Source of all values: a machine-learned model estimating the named method's output, not calculations or measurements. Some random noise has been added.

At the surrogate HSE06 level, the pairing energy (isolated neutral defects minus neutral pair, positive if bound) for the nearest-neighbour configuration of Ag occupying one Al site and an interstitial Sc atom in Al2O3 (R-3c) is 8.51 eV.
The relaxed adhesion energy (work per area to split the interface, minimized over which surface keeps the impurity) obtained with surrogate r2SCAN for Pt(111) on O-ended delafossite-type PtCoO2(0001) with an amount of H equivalent to 0.57 ML where the two meet (remark: not checked against measurements) is 0.73 J/m².
In this work, the dopant segregation energy (best interface site relative to the semiconductor interior, negative if the interface is preferred) for the Te_Si substitutional defect at the interface between ScNiSi and Si(001) (remark: an idealized interface) at the surrogate r2SCAN level is -2.0 eV.
For the film-substrate work of separation (including relaxation, with the impurity remaining on the surface where it is more stable) for corundum-type Al2O3(0001) coated with Bi(0001), with 1.2e15 atoms/cm² of F at the boundary (remark: not checked against measurements), the surrogate r2SCAN value is about 1.2 J/m².
